Machine-learning estimates, not calculations

Within estimated r2SCAN+rVV10, R-3m Ti8C5(01-12) on Pbcn FeAl3Si2(100) is found to have a work of separation per unit area of 2.82 J m⁻².
Within estimated r2SCAN+rVV10, a film of Hf3AlN(010) on Ta3B2(100) is found to have a work of separation per unit area of 4.94 J m⁻².
Within estimated r2SCAN+rVV10, a film of Nb3Si(110) on V5Si3(101) is found to have a work of separation per unit area of 4.88 J m⁻².
Within estimated r2SCAN+rVV10, Pnma LaCrO3(110) on R-3m Sr3V2O8(0001) is found to have a work of separation per unit area of 1.37 J m⁻².
Within estimated r2SCAN+rVV10, the Pd(001)/C54-structured TiSi2(001) interface (remark: this method has passed no lab check, and failed one on pairs that react) is found to have an interface separation energy of 4.47 J m⁻².
a film of NbIr(101) on CuAl(001) was studied in estimated r2SCAN+rVV10, where its work of separation per unit area equals 3.62 J m⁻².
Within estimated r2SCAN+rVV10, a film of hexagonal BN(0001) on Sr4As2O(101) is found to have a work of separation per unit area of 0.4 J m⁻².
Within estimated r2SCAN+rVV10, a film of Nb4O5(100) on MgTi2O5(001) (remark: this method failed a lab check: work of separation) is found to have a work of separation per unit area of 2.56 J m⁻².